Surrogate-model predictions

Compound, Space group, Case, Method, Remark, Result
zinc-blende GaP, -, Te on the P sublattice immediately neighbouring the Cl_i defect, ML-predicted HSE06, -, binding energy for all-neutral constituents 1.61 eV
2H-MoS2, P63/mmc, Hf in place of one Mo atom next to a vacancy on the S site, ML-HSE06, -, "complex binding energy, Hf_Mo(-2) + v_S(0) → Hf_Mo–v_S(-2) 0.32 eV"
SiO2, -, "-1 state of the interstitial Al atom, α-quartz", ML-r2SCAN, -, migration barrier 1.45 eV
4H-SiC, -, Ti_Si-Y_C pair, ML-HSE06, -, binding energy of the pair in charge state -1 0.81 eV
InGaZnO4, P2/m, "Nb migration by the interstitial mechanism, ordered crystalline, charge +2", surrogate r2SCAN, -, migration barrier 1.14 eV
ZB InP, -, complex of a C atom occupying an In site and substitutional Sr on the In sublattice, ML-predicted HSE06, -, binding energy (positive if they attract) (Fermi level at the valence band's top) 0.77 eV
wurtzite ZnO, -, calcium at a zinc site paired with a nitrogen atom occupying an oxygen site, ML-HSE06, shallow levels aren't counted, transition level above valence band (0/-1) 1.76 eV
hexagonal La2O3, -, Sc in place of one La atom next to Se on the O site, ML-HSE06, -, binding energy (positive if they attract) (Sc_La(0) + Se_O(0) → Sc_La–Se_O(0)) 0.72 eV
bulk 2H-WS2, -, Sr substituting for W directly beside the V_W defect, estimated HSE06, shallow levels aren't counted, "-1/-2 level, VBM-referenced 0.94 eV"
diamond cubic Si, -, Pd on Si's site next to interstitial F, ML-predicted HSE06, -, fixed-charge binding energy (q = +1) 0.81 eV
GeO2, -, "Co_i in the +3 charge state, α-quartz", surrogate r2SCAN, -, migration barrier 0.48 eV
GaN, P63mc, "P_int with charge +1, wurtzite", estimated HSE06, -, rate-limiting migration barrier 1.37 eV
rock-salt MgO, -, nearest-neighbor pair of Te replacing an O atom and a P atom occupying a Mg site, estimated HSE06, -, binding energy (positive if they attract) (P_Mg(+1) + Te_O(0) → P_Mg–Te_O(+1)) 1.44 eV
sphalerite (ZnS), -, interstitial N atom with Y at a site normally held by Zn as its nearest neighbour, surrogate HSE06, -, binding energy (positive if they attract) (Y_Zn(+1) + N_i(-1) → Y_Zn–N_i(0)) 1.04 eV
α-Al2O3, -, Y_Al-F_i pair, ML-estimated HSE06, shallow levels aren't counted, ε(0/-1) − E_V 1.88 eV
C, Fd-3m, nearest-neighbor pair of a Li interstitial and a Cl_C substitution, ML-estimated HSE06, -, binding energy of the pair in charge state 0 3.98 eV